Surrogate-model predictions

## InTe(100)/Hf3AlN(010) interface
ML-r²SCAN+rVV10 results
work per unit area to separate the interface into two free surfaces: 2.52 J/m²

## BaNb4O6(001)/fcc Co(111) interface
ML-r²SCAN+rVV10 results
work per unit area to separate the interface into two free surfaces: 1.77 J/m²

## P6/mmm NdGa2(10-11) on Pnma NdScO3(001)
ML-r²SCAN+rVV10 results
remark: this method failed a lab check: work of separation
work per unit area to separate the interface into two free surfaces: 1.47 J/m²

## Mn3Ga(001)/Rh2P(100) interface
ML-r²SCAN+rVV10 results
work per unit area to separate the interface into two free surfaces: 5.32 J/m²

## Mg2SiO4(101)/YNbO4(010) interface
ML-r²SCAN+rVV10 results
work per unit area to separate the interface into two free surfaces: 0.99 J/m²

## Fdd2 PtF4(110) on I41/a SrZnF4(101)
ML-r²SCAN+rVV10 results
work per unit area to separate the interface into two free surfaces: 1.22 J/m²

## TaAs(103)/Pt2Si(101) interface
ML-r²SCAN+rVV10 results
work per unit area to separate the interface into two free surfaces: 2.06 J/m²

## TaS3(10-2)/Mo3Ge(100) interface
ML-r²SCAN+rVV10 results
work per unit area to separate the interface into two free surfaces: 2.34 J/m²

## Pm-3m YPd3(110) on I-42m V3S(110)
ML-r²SCAN+rVV10 results
work per unit area to separate the interface into two free surfaces: 3.07 J/m²

## KDyS2(0001)/RbLuS2(0001) interface
ML-r²SCAN+rVV10 results
work per unit area to separate the interface into two free surfaces: 1.26 J/m²

## rock salt-structured ZrN(110)/Re(0001) interface
ML-r²SCAN+rVV10 results
remark: this method has passed no lab check, and failed one on pairs that react
reversible work per unit area to separate the interface into two free surfaces: 4.06 J/m²

## Gd2BiO2(001)/Cu2ZnSnS4(100) interface
ML-r²SCAN+rVV10 results
remark: this method failed a lab check: work of separation
work per unit area to separate the interface into two free surfaces: 2.94 J/m²

## ScAs(100)/Ge(100) interface
ML-r²SCAN+rVV10 results
remark: this method failed a lab check: work of separation
work per unit area to separate the interface into two free surfaces: 1.42 J/m²

## TiTc(100)/LaCu2(10-11) interface
ML-r²SCAN+rVV10 results
work per unit area to separate the interface into two free surfaces: 3.14 J/m²

## MoN-terminated δ-MoN-structured MoN(11−20)/Sr(001) interface
ML-r²SCAN+rVV10 results
remark: this method has passed no lab check, and failed one on pairs that react
reversible work per unit area to separate the interface into two free surfaces: 1.79 J/m²

## Pd-terminated delafossite-structured PdCoO2(0001)/Rh(111) interface
ML-r²SCAN+rVV10 results
remark: this method has passed no lab check, and failed one on pairs that react
reversible work per unit area to separate the interface into two free surfaces: 4.67 J/m²